These calculated values have been blurred a little, so none is exact.

Going by approximate HSE06, the metastable (0/−1) CTL below the CBM for an aluminum substitutional on yttrium next to a silicon substitutional on yttrium in cubic Y$_2$O$_3$ (Ia$\bar{3}$, #206) should be 1.47 eV.
Modelling a magnesium substitutional on zirconium next to a nitrogen substitutional on oxygen in baddeleyite (ZrO$_2$) with approximate HSE06, one finds that the metastable (−2/−3) CTL below the CBM is 2.70 eV.
The approximate HSE06 result for the metastable (+3/+2) CTL below the CBM of La on Zr's site next to N on O's site in HfZrO4 (Pc, an ordered alloy) is 4.12 eV.
The predicted metastable (0/−1) CTL below the CBM for a missing germanium atom in alpha-quartz GeO$_2$ (P3$_1$21, #152) (remark: v_Ge can rearrange into a lower defect), using approximate HSE06, is 1.9 eV.
In this work, the metastable (0/−1) CTL below the CBM for a carbon substitutional on oxygen next to interstitial hydrogen in polar orthorhombic HfO$_2$ (Pca2$_1$, #29) at the approximate HSE06 level is 3.66 eV.
Using approximate HSE06, we find that the metastable (−2/−3) CTL below the CBM for F on O's site next to Ge on Al's site in α-Al2O3 (R-3c) (remark: some electrons of F_O–Ge_Al(-3) may be the host's own) is 0.53 eV.
Our approximate HSE06 estimate of the metastable (0/−1) CTL below the CBM for an arsenic substitutional on nitrogen next to interstitial fluorine in GaN (remark: As_N–F_i can rearrange into a lower defect) is about 1.78 eV.
For a germanium substitutional on aluminum next to a titanium substitutional on aluminum in AlN, the approximate HSE06 metastable (0/−1) CTL below the CBM is 0.8 eV.
Checked the approximate HSE06 metastable (+2/+1) CTL below the CBM for a selenium substitutional on arsenic next to a tin substitutional on gallium in GaAs and got about 0.4 eV.
The metastable (−1/−2) CTL below the CBM that approximate HSE06 assigns to B on Al's site next to B on Al's site in wurtzite AlN (P63mc) (remark: some electrons of B_Al–B_Al(-2) may be the host's own) is 0.81 eV.
